# Values estimated by a neural network

When monoclinic Sr3ZnCoS6 (C2/c, no. 15) is calculated with ML-r²SCAN+U, the vibrational free energy (100 K) is 30.0 meV/atom.
We ran ML-r2SCAN meta-GGA on V5Au2C3 (R-3m) and found that its vibrational free energy (100 K) is 58.9 meV/atom.